- R-3m RbTmS2(10-14) on P63/mmc MoTe2(0001), fit 2: ML-r²SCAN+rVV10 with HSE06 band edges (remark: 4f levels left out) valence-band edge of the film above that of the substrate -0.26 eV
- TaHfMg₂N₄ (No. 10), (111) facet: ML-DFT-r2SCAN work function φ 2.31 eV
- ZnLi₂GeSe₂S₂ (No. 31): ML-DFT-r2SCAN static relative permittivity 7.7
- InAs₁₋ₓPₓ (x = 0.5)–AlₓGa₁₋ₓAs (x = 0.1875) heterointerface, pseudomorphic on GaAs(001): ML-HSE06 with spin–orbit coupling (remark: this method failed a lab check) valence-band edge of the first layer above that of the second layer 0.17 eV
- film of TiNiSn(110) (F4̄3m) on BaSiO₃(001) (P2₁2₁2₁): ML-r²SCAN+rVV10 (remark: this method failed a lab check) ideal work of separation (W_sep) 1.03 J m-2
- film of Y₂C(0001) (R3̄m) on Ni₂In₃(101̄0) (P3̄m1), lattice match 4: ML-r²SCAN+rVV10 (remark: this method failed a lab check) ideal work of separation (W_sep) 2.62 J m-2
- Hf3NbSb2P2 (P3m1): ML-DFT-r2SCAN estimated E_g 0.00 eV
- YGa₂ on top of ZnO(0001): ML-r²SCAN with HSE06 band edges (remark: this method failed a lab check) n-type barrier height -0.83 eV